At the ML-HSE06 + SOC level, the Cd0.9375Hg0.0625S/In0.3125Al0.125Ga0.5625As heterojunction, strained to GaAs (001) (remark: this method failed a lab check) shows a conduction band offset of In0.3125Al0.125Ga0.5625As with respect to Hg0.0625Cd0.9375S of 0.5 eV.
At the ML-r2SCAN level, a neutral Sb vacancy defect (Vac_Sb) in tantalum diantimonide in C2/m, no. 12 (Sb-rich conditions) shows an E_form of 2.5 eV.
At the ML-r2SCAN level, Sr3Tc on top of a-ZrO2 (remark: a learned potential made the glass) shows an ideal work of separation with unrelaxed surfaces of 3.0 J/m2.
According to ML-r2SCAN, GdY3Te4I4 in Cmm2, no. 35 has a ΔEf of -1.7 eV atom⁻¹.
According to ML-r2SCAN, melt-quenched amorphous Ti0.32Al0.14Ir0.09N0.45 (remark: a learned potential made the glass) has a ΔEf of -1.4 eV atom⁻¹.
According to ML-r2SCAN, Li2HfTiRhIrGeSi in R3m, no. 160 has a directionally averaged lattice thermal conductivity κl at room temperature for a monoisotopic composition (Peierls–Boltzmann equation, r2SCAN) of 10 W/(m·K).
According to ML-r2SCAN, Tc3Ir on top of a-SiO2 (remark: a learned potential made the glass) has an ideal work of separation with unrelaxed surfaces of 1.2 J/m2.
At the ML-r2SCAN level, amorphous Si57Mg31Sc12 oxynitride with 20% N (remark: a learned potential made the glass) shows a formation energy E_f of -2.6 eV atom⁻¹.
According to ML-r2SCAN, yttrium niobate in I213, no. 199 has an ion-clamped dielectric constant of 4.1.
According to ML-HSE06, the calcium molybdate (11-1) surface in P2/c, no. 13 (from the bulk band edges) has an IP of 8.4 eV.
At the ML-r²SCAN+rVV10 level, F10H8N8 in P-1, no. 2 shows a hole effective mass of 10 m0.
According to ML-r²SCAN+rVV10 with HSE06 band edges, R-3m RbErO2(0001) on P63mc AlN(10-10) (remark: 4f levels left out) has a valence band offset of RbErO2 with respect to AlN of 3.7 eV.
According to ML-r²SCAN+rVV10 with HSE06 band edges, Cmc21 BaMgF4(010)/P4/nbm BaAl2Te4(100) has a valence band offset of BaMgF4 with respect to BaAl2Te4 of -4.9 eV.
According to ML-r2SCAN, the Nd–Sn antisite pair in pyrochlore neodymium stannate (charge: 0) has a total energy change on exchanging the positions of two nearby atoms of 3.4 eV.
According to ML-r²SCAN+rVV10 with HSE06 band edges, Cmcm CaAg(111) on P42/mnm MnF2(100) (remark: this method failed a lab check) has an electron injection barrier of 1.5 eV.
According to ML-r2SCAN, Sr2LaNbO6 in Fm-3m, no. 225 has a rigidity modulus of 45 GPa.
At the ML-r2SCAN level, the Ti5ZrO12 (110) surface in P-421m, no. 113 shows an IP of 7.5 eV.
At the ML-r²SCAN+rVV10 with HSE06 band edges level, a Sb self-interstitial (Sb_i) in Na2AuSb in Cmcm, no. 63 (remark: further charges may be stable) shows a (+1/0) charge transition level above the VBM of 0.5 eV.
According to ML-r²SCAN+rVV10, KLi3Ti2Se6 in Cm, no. 8 has an estimated electronic band gap of 0.7 eV.
According to ML-r²SCAN+rVV10 with HSE06 band edges, ML PtS2 on a Hf(10-10) electrode (remark: this method failed a lab check) has an electron injection barrier of 2.0 eV.
At the ML-r²SCAN+U level, a (001)-oriented surface of Ni2CrSe2(BSe3) in Pbam, no. 55 shows a surface energy per unit area of 0.3 J/m2.
At the ML-HSE06 level, CaRuP in P-43n shows an estimated electronic band gap of 0.0 eV.
At the ML-r²SCAN+rVV10 with HSE06 band edges level, monolayer GaSe on Ga(010) (remark: this method failed a lab check) shows an electron injection barrier of 1.0 eV.
According to ML-r²SCAN+rVV10, P21/c BaO2H2(001) with a Pnma CaZrO3(100) overlayer (remark: this method failed a lab check) has a work of separation per unit area of 1.1 J/m2.
At the ML-r2SCAN level, In2Ir2Sn in Pmm2 shows an intraband plasma frequency of 5.0 eV.
At the ML-r2SCAN level, SrBe2Hg6O9 in C2/c, no. 15 (remark: without LO-TO splitting) shows a highest-frequency Γ mode without LO–TO splitting of 821 cm⁻¹.
At the ML-r2SCAN level, the (001) surface of CrRuP in Pnma shows a vacuum work function of 4.2 eV.
According to ML-r2SCAN, Mg3Zn24HgP22 in Fdd2, no. 43 has a B0 of 80 GPa.
At the ML-r²SCAN+D3 level, melt-quenched amorphous Al0.45Sb0.23Te0.16Se0.16 (remark: a learned potential made the glass) shows an estimated Eg (without band tails) of 1.7 eV.
At the ML-r²SCAN+rVV10 level, melt-quenched amorphous Al0.54Ta0.24P0.22O1.96 (remark: a learned potential made the glass) shows a density (d) of 4.3 g/cm³.
According to ML-r2SCAN, a-Co0.69Zr0.17Ni0.1Al0.04 (remark: a learned potential made the glass; the modulus is about 15% above a fully relaxed glass's) has an E of 136 GPa.
According to ML-r²SCAN+rVV10, Rb3Te2S in P-62m has a rigidity modulus of 7 GPa.